Source of all values: a machine-learned model estimating the named method's output, not calculations or measurements. Some random noise has been added.

Entry for the Pd_i defect placed at the Ir (fcc)-on-Si(111) interface (remark: an idealized interface): surrogate r2SCAN segregation energy (best interface site versus semiconductor bulk, negative values favour pile-up) = -1.5 eV.
For a system consisting of the Bi-on-Si substitution sitting between the Os film and the Si(111) surface (remark: an idealized interface), the surrogate r2SCAN interface segregation energy is -0.6 eV.
With the surrogate r2SCAN functional, the segregation energy (best interface site versus semiconductor bulk, negative values favour pile-up) for substitutional Sb at the interface that Si(111) forms with CuGa2 (relaxed from COD 1524302) (remark: an idealized interface) works out to -1.13 eV.
For the interface segregation energy for substitutional B on the Si site placed at the Ga (α-gallium)-on-SiGe(001) interface (remark: an idealized interface), the surrogate r2SCAN value is -0.3 eV.
Question: For the Si_Ge substitutional defect where V3Ge meets Ge(110) (remark: an idealized interface), what is the interfacial segregation energy (energy at the preferred interface site, taking the semiconductor interior as zero) in surrogate r2SCAN? Answer: about -0.49 eV.
According to surrogate r2SCAN, the dopant segregation energy (best interface site relative to the semiconductor interior, negative if the interface is preferred) for a single In atom replacing Ge at the CuSe2 (relaxed from COD 4105298)/Ge(111) interface (remark: an idealized interface) equals -0.77 eV.
The entry for the Zr interstitial at the Ge(001) face beneath a layer of amorphous Ga2O3 (remark: an idealized interface; a learned potential made the glass) records the surrogate r2SCAN segregation energy (energy change on moving the dopant from inside the semiconductor to its most stable interface site) as about -6.7 eV.
